Estimates for ideal, clean interfaces

trigonal Se(10-10) with a cubic HfRu(100) overlayer by surrogate r2SCAN+rVV10 (remark: this method failed a lab check: work of separation) => work of separation (WoS) 4.53 J m⁻²
cubic GaN(111)B with a hexagonal Nb$_2$AlC(0001) overlayer by surrogate r2SCAN+rVV10 (remark: this method failed a lab check: work of separation) => work of separation (WoS) 4.83 J m⁻²
cubic Ti$_2$C(110) with a cubic LaMg$_2$(100) overlayer by surrogate r2SCAN+rVV10 => work of separation (WoS) 2.74 J m⁻²
wurtz-stannite AgCd$_2$GaS$_4$(010) with a rhombohedral NaYS$_2$(0001) overlayer by surrogate r2SCAN+rVV10 => work of separation (WoS) 0.64 J m⁻²
orthorhombic LaFeO$_3$(110) with a monoclinic TaTe$_2$(20-1) overlayer by surrogate r2SCAN+rVV10 (remark: this method failed a lab check: work of separation) => work of separation (WoS) 0.55 J m⁻²
Bi(0001) on S-ended Ti2SC(0001) (211 MAX structure) by surrogate r2SCAN+rVV10 (remark: this method has passed no lab check, and failed one on pairs that react) => interfacial cleavage energy 0.65 J m⁻²
CsCl-type ErMg(110) with a CuAu-type NbIr(101) overlayer by surrogate r2SCAN+rVV10 => work of separation (WoS) 3.34 J m⁻²
tetragonal AlInAs$_2$(112) [zincblende (110)] with an orthorhombic RuB$_2$(001) overlayer by surrogate r2SCAN+rVV10 (remark: this method failed a lab check: work of separation) => work of separation (WoS) 1.9 J m⁻²
rhombohedral KLaTe$_2$(10-14) with a cubic NaCl(110) overlayer by surrogate r2SCAN+rVV10 => work of separation (WoS) 0.34 J m⁻²
P4/mmm MnIr(112) on Pnma BaCu2Se2(001) by surrogate r2SCAN+rVV10 (remark: this method failed a lab check: work of separation) => work of separation (WoS) 2.51 J m⁻²
I4/mmm Gd2BiO2(101) on Im-3m Nb(111) by surrogate r2SCAN+rVV10 => work of separation (WoS) 2.74 J m⁻²
trigonal Sc$_2$C(0001) with a hexagonal La(0001) overlayer by surrogate r2SCAN+rVV10 => work of separation (WoS) 1.95 J m⁻²
orthorhombic Sr$_2$PdO$_3$(001) with a tetragonal Ba$_2$ZnN$_2$(110) overlayer by surrogate r2SCAN+rVV10 => work of separation (WoS) 0.69 J m⁻²
P4/nmm CaHBr(001) on Pna21 MgGeN2(010) by surrogate r2SCAN+rVV10 => work of separation (WoS) 0.45 J m⁻²
Cmcm YGe3(010) on Pa-3 RuTe2(100) by surrogate r2SCAN+rVV10 (remark: this method failed a lab check: work of separation) => work of separation (WoS) 1.8 J m⁻²
tetragonal Ni$_3$P(110) with a cubic MgAu(100) overlayer by surrogate r2SCAN+rVV10 => work of separation (WoS) 2.58 J m⁻²
cubic HoTl(111) with a trigonal IrGe$_4$(0001) overlayer by surrogate r2SCAN+rVV10 => work of separation (WoS) 2.62 J m⁻²
rhombohedral La$_4$Ti$_3$O$_{12}$(0001) with a body-centered tetragonal Pa(110) overlayer by surrogate r2SCAN+rVV10 (remark: this method failed a lab check: work of separation) => work of separation (WoS) 2.83 J m⁻²
cubic Li$_2$Te(110) with a trigonal Hf$_2$N$_2$S(0001) overlayer by surrogate r2SCAN+rVV10 => work of separation (WoS) 0.67 J m⁻²
Co(0001) on Ti-ended CaTiO3(010) (orthorhombic perovskite structure) by surrogate r2SCAN+rVV10 (remark: this method failed a lab check: a work of adhesion's change between two substrates) => interfacial cleavage energy 1.63 J m⁻²
tetragonal Y$_2$BiO$_2$(001) with a cubic HfW$_2$(110) overlayer by surrogate r2SCAN+rVV10 => work of separation (WoS) 3.08 J m⁻²
orthorhombic SrZrO$_3$(001) with a 3C-Ag(110) overlayer by surrogate r2SCAN+rVV10 (remark: this method failed a lab check: work of separation) => work of separation (WoS) 0.97 J m⁻²
cubic LaNi$_2$(100) with a cubic TaC(100) overlayer by surrogate r2SCAN+rVV10 => work of separation (WoS) 2.82 J m⁻²
C2/m Nb2Se(100) on R-3c Ga2O3(10-11) by surrogate r2SCAN+rVV10 (remark: this method failed a lab check: work of separation) => work of separation (WoS) 1.65 J m⁻²
body-centered tetragonal Pa(110) with a GdFeO3-type SrRuO$_3$(010) overlayer by surrogate r2SCAN+rVV10 => work of separation (WoS) 6.28 J m⁻²
tetragonal BaSrTi$_2$O$_6$(110) [perovskite (100)] with a cubic NaCl(100) overlayer by surrogate r2SCAN+rVV10 => work of separation (WoS) 1.11 J m⁻²
Pm-3m LaB6(111) on P42/mnm MoO2(101) by surrogate r2SCAN+rVV10 => work of separation (WoS) 2.27 J m⁻²
R-3m BaGeF6(01-12) on P4/mbm RbAlF4(111) by surrogate r2SCAN+rVV10 => work of separation (WoS) 0.6 J m⁻²
cubic HfW$_2$(111) with a L12 ScRh$_3$(110) overlayer by surrogate r2SCAN+rVV10 => work of separation (WoS) 6.05 J m⁻²
tetragonal AgAlS$_2$(101) with an antifluorite Ir$_2$P(100) overlayer by surrogate r2SCAN+rVV10 (remark: this method failed a lab check: work of separation) => work of separation (WoS) 2.28 J m⁻²
monoclinic Nb$_2$Se(100) with a hexagonal Hf$_5$Ge$_3$(10-10) overlayer by surrogate r2SCAN+rVV10 => work of separation (WoS) 2.94 J m⁻²
Nb-terminated NbB$_2$(0001) (aluminium diboride type) covered by Cu(001) by surrogate r2SCAN+rVV10 (remark: this method has passed no lab check, and failed one on pairs that react) => interfacial cleavage energy 4.55 J m⁻²